Estimates for ideal, clean interfaces

TiSi2(010) (C54 structure) covered by Y(0001) was studied in ML-predicted r2SCAN+rVV10 (remark: this method has passed no lab check, and failed one on pairs that react), where its interface separation energy equals 3.02 J/m^2. CuPd(110) on TaC(001) (rock salt structure) was studied in ML-predicted r2SCAN+rVV10 (remark: this method has passed no lab check, and failed one on pairs that react), where its interface separation energy equals 2.81 J/m^2. tetragonal Y2BiO2(101)/hexagonal Pd2Ge(11-21) was studied in ML-predicted r2SCAN+rVV10, where its work of separation per unit area equals 1.41 J/m^2. Within ML-predicted r2SCAN+rVV10, cubic YNi2(111)/hexagonal AuSn(0001) is found to have a work of separation per unit area of 3.53 J/m^2. TiSi2(111) (Fddd)/cubic TmTl(100) was studied in ML-predicted r2SCAN+rVV10, where its work of separation per unit area equals 2.92 J/m^2. tetragonal CuInS2(110)/monoclinic HfSe3(101) was studied in ML-predicted r2SCAN+rVV10, where its work of separation per unit area equals 0.44 J/m^2. hexagonal AlB2(10-12)/cubic TmAu(110) was studied in ML-predicted r2SCAN+rVV10, where its work of separation per unit area equals 2.7 J/m^2. Pnma Ca3SiO(001) on Fd-3m Ag2MoO4(110) was studied in ML-predicted r2SCAN+rVV10, where its work of separation per unit area equals 2.34 J/m^2. Within ML-predicted r2SCAN+rVV10, cubic Bi12SiO20(110)/orthorhombic CaPtO3(110) is found to have a work of separation per unit area of 1.79 J/m^2. Within ML-predicted r2SCAN+rVV10, trigonal Te(10-10)/tetragonal Ca4P2O(001) is found to have a work of separation per unit area of 0.87 J/m^2. Within ML-predicted r2SCAN+rVV10, hexagonal NbGe2(0001)/hexagonal HfB2(0001) is found to have a work of separation per unit area of 4.7 J/m^2. cubic NdB6(111)/hexagonal Re(0001) was studied in ML-predicted r2SCAN+rVV10, where its work of separation per unit area equals 3.27 J/m^2.